Machine-learned estimates follow: all values approximate what the named method would give, and none is a calculation or measurement. Some random noise has been added.

Estimated HSE | Ni at an interstitial site paired with a substitutional Li atom in silicon (Si) | complex binding energy (> 0 is attractive) for neutral pair from neutral constituents | about 2.2 eV
The estimated HSE result for the pairing energy (isolated defects minus complex) for neutral pair from neutral constituents of the (Ag_i + Mg_Ge) complex in germanium is 2.0 eV.
For reference, the estimated HSE attachment energy (one extra neutral interstitial joining a neutral cluster, positive if bound) for an interstitial S atom bound to a single Zn3V defect in Si (silicon) is about 5.33 eV.
At the estimated HSE level, the binding energy (positive if they attract) (between neutral defects) for a defect pair of iron substituting for germanium and yttrium substituting for germanium in zinc-blende Si0.5Ge0.5 (ordered alloy phase) is 1.2 eV.
The estimated HSE prediction for the complex binding energy (positive means attraction) for neutral defects of Zr on Si's site next to interstitial Hf in diamond cubic Si (Fd-3m) is 1.2 eV.
Entry for Au on Si's site next to Ca on Si's site in zinc-blende SiGe (F-43m, an ordered alloy): estimated HSE binding energy of the complex (positive = bound) for neutral defects = about 0.9 eV.
For an extra Mn atom between lattice sites trapped by the Zn3V cluster in α-Ge, the incremental binding energy (separate cluster and interstitial minus the combined complex, all neutral) at the estimated HSE level of theory is 1.9 eV.
For the Al interstitial attached to a vacant site bordered by four Te in substitutional positions in diamond cubic Si (Fd-3m), the estimated HSE trapping energy (energy released when the neutral cluster binds one more neutral interstitial) is about -0.3 eV.
Note that the estimated HSE pair binding energy for neutral pair from neutral constituents (isolated defects minus complex) for the complex formed by substitutional B and a Pt interstitial in diamond cubic silicon is 1.39 eV.
